Surrogate-model predictions

Within ML-predicted HSE06, La substituting for In next to Ta substituting for Ga in InGaZnO4 [P2/m] (an ordered alloy) is found to have a Fermi-level-dependent binding energy at the valence band's top of 0 eV.
Within ML-estimated HSE06, a nearest-neighbor pair of Te at a N site and F in place of one O atom in orthorhombic Si2N2O is found to have a Fermi-level-dependent binding energy at the valence band's top of -0.56 eV.
Within surrogate HSE06, the 1NN complex of a single Be atom replacing C with the O interstitial in C [Fd-3m] (remark: shallow levels aren't counted) is found to have an energy of the -1/-2 transition above the valence band top of 3.88 eV.
Within ML-HSE06, the O_N-Re_Ga complex in wurtzite GaN is found to have an energy released by the reaction O_N(+1) + Re_Ga(+3) → O_N–Re_Ga(+4) of -2.1 eV.